Estimates, from a fitted model

# ML-estimated heat conductivity [W/(m K)]; ML-estimated characteristic Debye temperature [K]
As1 Cd1 P1 Sn1 | 4.5, 246
F2 K4 S1 (I4/mmm) | 1.7, 299
Tl3Ga13S21 | 1.1, 258
manganese cadmium telluride Mn$_{0.94}$Cd$_{0.06}$Te | 1.9, 191
barium titanium antimonide Ba$_{2}$TiSb$_{2}$ | 1.0, 181
cesium potassium cobalt fluoride Cs$_{2}$K$_{2}$CoF$_{6}$ | 1.0, 240
Ni3 Sn2 Te6 | 9, 178
Na2ZrTeO6 | 3.7, 577
cesium silver chloride CsAg$_{2}$Cl$_{3}$ (Pnma) | 0.18, 119
ruthenium rhodium sulfide Ru$_{0.9}$Rh$_{0.1}$S$_{1.96}$ | 14, 528
Ag2 Al2 Mo1 S1 Se5 | 0.57, 208
Rb0.04K0.96I | 1.9, 128
Sc3As4Pd3 | 4.5, 287
As1 Fe1 Ir1 (F$\bar{4}$3m) | 5.7, 253
strontium beryllium antimonide Sr$_{2}$BeSb$_{2}$ (Cmc2$_{1}$) | 1.6, 240
Ge$_{1.27}$LaNi$_{2}$P$_{0.73}$ | 16, 337
silver copper fluoride Ag$_{0.9}$Cu$_{0.1}$F | 0.8, 194
NiSe$_{0.98}$S$_{0.02}$ | 7.9, 287
calcium molybdenum nitride Ca$_{3}$Mo$_{2}$N$_{6}$ | 6.1, 431
holmium yttrium vanadium oxide Ho$_{0.99}$Y$_{0.01}$VO$_{4}$ | 7.6, 423
strontium calcium cobalt arsenide Sr$_{0.21}$Ca$_{0.79}$Co$_{1.9}$As$_{2}$ | 14, 272
samarium vanadium hydride SmV$_{3}$H$_{18}$ | 3.2, 453
silver aluminum gallium sulfide AgAl$_{0.2}$Ga$_{0.8}$S$_{2}$ | 0.76, 257
B$_{0.94}$La$_{0.06}$N | 20, 846
ytterbium cadmium bismuth oxide YbCd$_{4}$Bi$_{3}$O$_{10}$ | 1.6, 282
Cs0.3Rb1.7 | 34, 52.4
Cu0.35Sr0.33Ca0.064Ba0.256F2 (Fm-3m) | 1.4, 329
Ti$_{0.01}$Ba$_{1.99}$Y$_{2}$Mn$_{4}$O$_{11.08}$ | 3.0, 443
GeNiAs2 | 16, 295
Ga2 P1 Pt5 | 13, 220
AgBiO2 (Fm-3m) | 1.6, 193
rubidium aluminum selenide Rb$_{3}$AlSe$_{3}$ | 0.67, 152